Estimates, from a fitted model

Columns: ML-estimated volume per atom [Å³]; ML-estimated Hill shear modulus [GPa]; ML-estimated melting temperature [K]; ML-estimated room-temperature thermal conductivity [W/mK]; ML-estimated Young's modulus [GPa]
NaTbBr4O12 (Cc) = 15.41, 16.4, 675, 1.1, 41
TaMg2Cu3O6 = 11.83, 55, 1705, 2.5, 140
C3Nb4O12F2 = 13.08, 37.7, 1121, 2.3, 100
CuYCsS3 (No. 63) = 24.9, 21.8, 1365, 1.1, 55
Ni15Co3La7B2C9 = 13.46, 57, 1508, 2.9, 150
ZrW1.4Nb0.6 = 18.79, 70, 2607, 36, 190
Sr3Si3Sn4Au5 = 22.6, 26.6, 1189, 19, 73
Fe2Er2K6Ge8O25 = 15.18, 30.7, 1362, 2.0, 80
As2Ba3Se8 = 29.7, 15.5, 1192, 0.8, 39
Cd5Ta4O15 = 12.44, 68, 1753, 1.9, 180
Na5Cs2B7O14 = 12.89, 19.7, 1164, 1.7, 49
ErAgS2 (No. 62) = 22.3, 23.8, 1477, 1.1, 63
Ca5B4 (Pnma) = 21.3, 27.7, 1471, 5.3, 66
NdCo2Sn2 = 19.56, 49.5, 1543, 21, 130
Ga2BaTe2 = 30.8, 21.4, 1187, 1.0, 53
Pr3S8Ge2Br (No. 15) = 23.8, 24.2, 1408, 0.9, 63
KH5C6SCl2O4 = 13.24, 6.5, 479, 1.6, 16
YbSbSi = 24.0, 36.9, 1443, 9, 90
ClNi2 = 15.12, 25.7, 1060, 17, 68
CaNaLiO2 = 12.36, 51, 1559, 5.3, 120
Ge2Ir2Y = 17.27, 58, 1984, 17, 160
Sc2H8Se3O16 = 11.04, 21.8, 749, 1.9, 56
WNi3 = 11.87, 106, 1746, 26, 280
Cu11H2CF11 = 12.29, 13.6, 712, 0.76, 35
NiCeGeH = 15.56, 46.1, 1353, 3.9, 120
LiBiH2Se0.76Te1.24O9 = 12.21, 27.3, 839, 1.1, 70
HgH16O6N4Cl2 = 9.68, 9.3, 472, 1.0, 24
Ge2SbO2 = 19.46, 22.2, 951, 4.9, 53
Ni2Ir4Fe3 = 12.87, 113, 1741, 26, 290
Pt16Fe33Gd4 (No. 220) = 14.48, 64, 1683, 11, 170
ScAu3Al7 = 17.04, 57, 1337, 24, 150
Nb20.4Ru5.415Fe0.285Ge3.9 = 16.58, 100, 2148, 13, 270